{"formula": "intermetallic Ba₃NiSn₅", "sg": "No. 67", "xc": "ML-r²SCAN", "unscreened plasma frequency [eV]": 2.21}
{"formula": "KAsO₃", "sg": "No. 167", "xc": "ML-r²SCAN", "predicted E_gap [eV]": 3.28}
{"formula": "bilayer ZrSiI", "xc": "ML-r2SCAN+rVV10", "remark": "this method failed a lab check", "energy per unit area required to separate the layers [J/m2]": 0.325}
{"formula": "rubidium palladium sulfide (Rb₂PdS₂)", "sg": "No. 71", "xc": "ML-r2SCANh", "remark": "without LO-TO splitting", "maximum zone-center phonon frequency (no LO-TO splitting) [cm-1]": 325}
{"formula": "melt-quenched amorphous Al₂O₃-SiO₂-Sc₂O₃ (47.3 mol% SiO₂ and 4.6 mol% Sc₂O₃, balance Al₂O₃)", "xc": "an ML model of a learned potential", "ρ_mass [g/cm3]": 2.71}
{"formula": "In₀.₄₃₇₅Ga₀.₅₆₂₅As₀.₆₂₅P₀.₃₇₅–AlGaAs (Al content 31.25%) heterointerface on GaAs(110)", "xc": "ML-HSE06+SOC", "remark": "this method failed a lab check", "valence band offset (first layer relative to the second layer) [eV]": 0.15}
{"formula": "GaAs–Hg₀.₅₆₂₅Zn₀.₄₃₇₅Se₀.₆₈₇₅Te₀.₃₁₂₅ heterointerface on GaAs(001)", "xc": "ML-HSE06+SOC", "remark": "this method failed a lab check", "conduction band offset (second layer relative to the first layer) [eV]": -0.75}
{"formula": "orthorhombic In₄Se₃(010)/TiO₂(100) [P4₂/mnm]", "xc": "ML-r2SCAN+rVV10", "remark": "this method failed a lab check", "work per unit area to separate the interface into two free surfaces [J/m2]": 0.32}
{"formula": "hexagonal Tb(10-10)/tetragonal AgAlS₂(101)", "xc": "ML-r2SCAN+rVV10", "remark": "this method failed a lab check", "work per unit area to separate the interface into two free surfaces [J/m2]": 2.40}
{"formula": "BaTm2S4", "sg": "P-43m", "xc": "ML-DD-r2SCANH with spin-orbit coupling", "remark": "4f levels left out", "predicted E_gap [eV]": 3.20}
{"formula": "Ge₃B₉H₂₀C₁₀", "sg": "No. 77", "case": "B/Ge site exchange, charge: 0", "xc": "ML-r²SCAN", "close anti-site pair energy [eV]": 1.23}
{"formula": "cubic ZrO₂(110)/hexagonal WSe₂(0001) heterojunction", "xc": "ML-r2SCAN+rVV10 with HSE06 band edges", "valence band offset (film relative to the substrate) [eV]": -1.40}